Estimates, from a fitted model

compound | ML-estimated bulk modulus K [gigapascals]
CaPr3 is 24.1
Mg(SbF6)2 is 22.0
Si0.97Ge0.03 is 94
BeSe4In2 is 42.1
Rb2Sr(CO3)2 is 38.8
Dy3Fe2Bi3O12 is 111
Ga1.45Fe0.55O3 is 206
FeCu3 is 136
LaZnO3 is 145
LaZn2O5 is 123
CoB2ScO6 (R-3) is 183
TaPCr2O8 is 135
In2Cu4As2N2O15 is 55
YTe3Si is 26.4
Ca0.1188Mn2.43Al1.98Si3Cu0.0012Pt0.47O12 is 178
Cr2In (P63/mmc) is 119
BW3 is 356
Sr2Y(CuO2)4 is 117
Cr4N is 224
MnGa5La is 81
Os0.97Ru0.03B is 409
CoH18PdN6ClO3 is 25.8
GePt3 is 229
NbC0.8869Si0.0771 is 269